{"compound": "orthorhombic Ga6CaSr2O12", "space_group": "Pnma, #62", "method": "ML-r²SCAN", "static relative permittivity": 11}
{"compound": "orthorhombic GaSb3Se6", "space_group": "Cmc2_1, #36", "method": "ML-r2SCAN+rVV10 and HSE06", "static relative permittivity": 42}
{"compound": "rhombohedral BaRb2O2", "space_group": "R-3m, #166", "method": "ML-r²SCAN", "static relative permittivity": 15}
{"compound": "tetragonal magnesium orthotitanate", "space_group": "P4_122, #91", "method": "ML-B3LYP", "static relative permittivity": 14}
{"compound": "HfTi3O8", "space_group": "Pa-3", "method": "ML-r²SCAN", "static relative permittivity": 77}
{"compound": "hexagonal ordered W0.5Mo0.5Se0.5S1.5", "space_group": "P-6m2, #187", "method": "ML-r2SCAN+rVV10", "static relative permittivity": 12}
{"compound": "monoclinic AsSCl", "space_group": "P2_1/c, #14", "method": "ML-r2SCAN and r2SCAN+rVV10", "static relative permittivity": 7}
{"compound": "trigonal Sr3P6O6N8", "space_group": "P-3, #147", "method": "ML-r²SCAN", "static relative permittivity": 12}
{"compound": "tetragonal BiAg3Ga6Li8S16", "space_group": "I4, #79", "method": "ML-r²SCAN", "static relative permittivity": 16}
{"compound": "monoclinic Zn8Si18O47Fe2", "space_group": "C2, #5", "method": "ML-r²SCAN", "static relative permittivity": 5.5}
{"compound": "orthorhombic tin monoselenide", "space_group": "Pnma, #62", "method": "ML-r2SCAN and r2SCAN+rVV10", "static relative permittivity": 31}
{"compound": "Ba4Ta2TeO12", "space_group": "R3m", "method": "ML-r²SCAN", "static relative permittivity": 29}
{"compound": "rhombohedral WYb6O12", "space_group": "R-3, #148", "method": "ML-r2SCANh", "static relative permittivity": 19}
{"compound": "orthorhombic VMgO3", "space_group": "Imma, #74", "method": "ML-r2SCAN+U and HSE06", "static relative permittivity": 9}
{"compound": "cubic lead borophosphate", "space_group": "P-43m, #215", "method": "ML-r²SCAN", "static relative permittivity": 18}
{"compound": "rhombohedral Pb7Cd8BaC16O48", "space_group": "R-3, #148", "method": "ML-r²SCAN", "static relative permittivity": 17}
{"compound": "rhombohedral Nb2Li16OAs8", "space_group": "R-3, #148", "method": "ML-r²SCAN", "static relative permittivity": 14}
{"compound": "monoclinic ordered Ba0.25Sr0.5Ca0.25S", "space_group": "P2/m, #10", "method": "ML-r2SCAN and r2SCAN+rVV10", "static relative permittivity": 12}
{"compound": "rhombohedral In2Mg2S5", "space_group": "R3m, #160", "method": "ML-r2SCAN and r2SCAN+rVV10", "static relative permittivity": 10}
{"compound": "orthorhombic AsClBr2", "space_group": "Ama2, #40", "method": "ML-HSEsol", "static relative permittivity": 5.6}
{"compound": "orthorhombic Fe2MgO3", "space_group": "Cmcm, #63", "method": "ML-PBEsol+U", "static relative permittivity": 14}
{"compound": "cubic SnCaB12", "space_group": "Fm-3m, #225", "method": "ML-r²SCAN", "static relative permittivity": 21}
{"compound": "monoclinic Al3LiON3H", "space_group": "C2/m, #12", "method": "ML-r2SCANh", "static relative permittivity": 7}
{"compound": "MgBeZnHgSe4", "space_group": "Imm2", "method": "ML-r2SCAN and r2SCAN+rVV10", "static relative permittivity": 11}